Estimates for ideal, clean interfaces

Gd3NbO7 (111)/CuAlS2 (101) interface by ML-predicted r²SCAN+rVV10 -> work of separation 1.4 J/m²
Ti5Si4 (001)/AuSn (10-11) interface by ML-predicted r²SCAN+rVV10 -> work of separation 2.79 J/m²
Pm-3m Ni3Si(110) on I23 Bi12SiO20(110) by ML-predicted r²SCAN+rVV10 (remark: this method failed a lab check: work of separation) -> work of separation 1.88 J/m²
Be (10-11)/Hf2Ge (112) interface by ML-predicted r²SCAN+rVV10 -> work of separation 2.94 J/m²
film of Sb (0001) on BaF2 (111) by ML-predicted r²SCAN+rVV10 (remark: this method failed a lab check: a work of adhesion's change between two substrates) -> work of separation 0.23 J/m²
BaSnO3 (110)/MgTe2O5 (001) interface by ML-predicted r²SCAN+rVV10 -> work of separation 0.58 J/m²
AuSn (0001)/TiB (001) interface by ML-predicted r²SCAN+rVV10 -> work of separation 3.1 J/m²
film of Cu (111) on Ta3N5 (110) by ML-predicted r²SCAN+rVV10 (remark: this method failed its lab check) -> work of separation 1.54 J/m²
MoSi2 (110)/LiGa (111) interface by ML-predicted r²SCAN+rVV10 -> work of separation 1.8 J/m²
HgIn (01-12)/Ni3Ge (110) interface by ML-predicted r²SCAN+rVV10 -> work of separation 3.3 J/m²
Ni2Ge (001)/TiH2 (101) interface by ML-predicted r²SCAN+rVV10 -> work of separation 2.88 J/m²
RuGe (110)/Lu2Ti2O7 (110) interface by ML-predicted r²SCAN+rVV10 -> work of separation 0.97 J/m²
Fd-3m LaPt2(110) on C2/m Pt3Si(10-1) by ML-predicted r²SCAN+rVV10 -> work of separation 3.85 J/m²
RbAgO (110)/RbLaSe2 (11-20) interface by ML-predicted r²SCAN+rVV10 -> work of separation 0.5 J/m²
Pt2Si3 (0001)/BaO2H2 (001) interface by ML-predicted r²SCAN+rVV10 (remark: this method failed a lab check: work of separation) -> work of separation 1.19 J/m²
LaSF (001)/ZnGa2O4 (100) interface by ML-predicted r²SCAN+rVV10 -> work of separation 2.01 J/m²
NiB (110)/ZrTe2 (0001) interface by ML-predicted r²SCAN+rVV10 -> work of separation 1.08 J/m²
CrSBr (001)/AlPO4 (0001) interface by ML-predicted r²SCAN+rVV10 -> work of separation 0.21 J/m²
ScB2 (11-20)/Ag4SiO4 (111) interface by ML-predicted r²SCAN+rVV10 (remark: this method failed a lab check: work of separation) -> work of separation 3.14 J/m²
Al (111)/Ag2BaS2 (10-11) interface by ML-predicted r²SCAN+rVV10 (remark: this method failed a lab check: work of separation) -> work of separation 0.85 J/m²
Pt5Se4 (001)/Nb3Te (110) interface by ML-predicted r²SCAN+rVV10 -> work of separation 2.98 J/m²
P63/mmc Ti3SiC2(0001) on Pm-3n Nb3Ge(100) by ML-predicted r²SCAN+rVV10 -> work of separation 4.8 J/m²
Al (100)/Ti3Al (0001) interface by ML-predicted r²SCAN+rVV10 -> work of separation 3.43 J/m²
BaO2 (110)/TiNiSn (110) interface by ML-predicted r²SCAN+rVV10 -> work of separation 1.64 J/m²